SbRuS (ML-estimated fundamental gap: 1.55 electronvolts)
Here we consider La2NiSe4, which has an ML-estimated band gap energy of 0.8 electronvolts.
ML-estimated forbidden gap of Na0.3Cs0.7Cl (space group Fm-3m) at 300 K: 7.77 eV
Subject: ZrS1.3Se0.7 ML-estimated band gap
Hi, the value is 1.43 electron volts.
Keep in mind that the ML-estimated band gap E_g of Li2.94Ni0.06N (#194) is 1.81 electronvolts.
The ML-estimated band gap E_g associated with Ba3GeCl2O4 is 5.31 eV.
Parameter used for KEuBr3 (#62) — ML-estimated fundamental gap: 2.89 eV
Zn3AsSe4I (ML-estimated band gap: 2.41 eV)
IIRC the ML-estimated bandgap of Sr4InAgS6 is around 3.2 eV.
The ML-estimated energy gap of Sn0.04Ca0.96S [#225] is 3.87 electron-volts.
Caption: Y2Ge0.9Si0.1S5 unit cell. ML-estimated band gap: 2.22 eV.
The ML-estimated fundamental band gap of CdSn0.8Ge0.2P2 is generally given as 1.58 eV.
SrV2MnO8 / ML-estimated forbidden gap / 2.18 electron volts
At room temperature the ML-estimated band gap of NiH7C2VO8 is approximately 3.47 eV.